Estimates from a network trained on simulations for possibly hypothetical materials (not first-principles results)

BeS2O7 [P-42_1m]; ML-r2SCAN+rVV10; modulus of elasticity in shear 23 GPa
interface of CdS1−xTex (x = 0.25) with Al0.5Ga0.5As0.875Sb0.125 (substrate: InP(110)); ML-HSE06 + SOC (remark: this method failed a lab check); ΔE_v (first layer relative to the second layer) -0.7 eV
monolayer Bi2Se3 on AuAl2(111); ML-r2SCAN+rVV10; work of adhesion W_adh for rigid separation 0.9 J/m^2
ScGa3–ZnSe(110) interface; ML-DFT (r2SCAN); γ_int 0.0 J/m^2
Zn2SiO4 phase II; ML-DFT (r2SCAN); B_0 150 GPa
Fe10Sn3Mo5 [P4/nmm], Sn/Fe site exchange, charge: 0; ML-DFT (r2SCAN); close anti-site pair energy 1.0 eV
Zr0.65Pd0.18Fe0.17 metallic glass; ML-DFT (r2SCAN) (remark: a learned potential made the glass); mass per unit volume 7.5 g/cm3
DyAu3O6 [I4_1/a]; ML-HSE06, on the structure from r2SCAN; HSE06 electronic dielectric constant 5.8